Surrogate-model predictions

Q: What does surrogate r2SCAN+rVV10 give for P4132 Mo3Al2C(110) on Pm-3m CsPbF3(110) (remark: this method failed a lab check: work of separation)?
A: The separation work is 1.16 J/m2.

Task: estimate the surrogate r2SCAN+rVV10 result for Fm-3m ThSe(100) on P21/c MoO2(010).
Answer: separation work 2.33 J/m2

Task: estimate the surrogate r2SCAN+rVV10 result for the orthorhombic V3B4(001)/tetragonal InGaSb2(001) [zincblende (100)] interface (remark: this method failed a lab check: work of separation).
Answer: separation work 2.7 J/m2

Q: What does surrogate r2SCAN+rVV10 give for the AuCu3-type TmIn3(111)/trigonal Ho2O2Se(0001) interface (remark: this method failed a lab check: work of separation)?
A: The separation work is 1.12 J/m2.

Task: estimate the surrogate r2SCAN+rVV10 result for the tetragonal Zr2Ni(101)/orthorhombic Pd3Te2(021) interface.
Answer: separation work 3.55 J/m2

Task: estimate the surrogate r2SCAN+rVV10 result for the orthorhombic Pd3Te2(010)/cubic Li3Sb(110) interface (remark: this method failed a lab check: work of separation).
Answer: separation work 1.37 J/m2

Q: What does surrogate r2SCAN+rVV10 give for a Ca(111)/VB(101) stack (remark: this method has passed no lab check, and failed one on pairs that react)?
A: The ideal work of separation (W_sep) is 2.39 J/m2.

Task: estimate the surrogate r2SCAN+rVV10 result for the orthorhombic Hf3AlN(001)/orthorhombic PtGeSe(010) interface (remark: this method failed a lab check: work of separation).
Answer: separation work 2.36 J/m2

Q: What does surrogate r2SCAN+rVV10 give for the rock-salt NdS(100)/hexagonal LaGa2(10-11) interface?
A: The separation work is 1.19 J/m2.

Task: estimate the surrogate r2SCAN+rVV10 result for the L10 NbIr(110)/hexagonal Ho(10-10) interface.
Answer: separation work 3.83 J/m2

Q: What does surrogate r2SCAN+rVV10 give for a Fe(110)/RuO2(100) stack (remark: this method has passed no lab check, and failed one on pairs that react)?
A: The ideal work of separation (W_sep) is 3.78 J/m2.

Q: What does surrogate r2SCAN+rVV10 give for the tetragonal TaP(101)/chalcopyrite MgGeP2(001) interface (remark: this method failed a lab check: work of separation)?
A: The separation work is 2.7 J/m2.

Task: estimate the surrogate r2SCAN+rVV10 result for the orthorhombic BaZnOS(010)/monoclinic ZrSe3(001) interface.
Answer: separation work 0.27 J/m2

Task: estimate the surrogate r2SCAN+rVV10 result for the cubic FeCo(110)/tetragonal Ti5Se4(110) interface.
Answer: separation work 2.19 J/m2

Q: What does surrogate r2SCAN+rVV10 give for I-42m V3S(100) on Fm-3m PtSn2(110)?
A: The separation work is 2.28 J/m2.

Q: What does surrogate r2SCAN+rVV10 give for the orthorhombic MoP2(010)/chalcopyrite AgGaTe2(101) interface (remark: this method failed a lab check: work of separation)?
A: The separation work is 0.62 J/m2.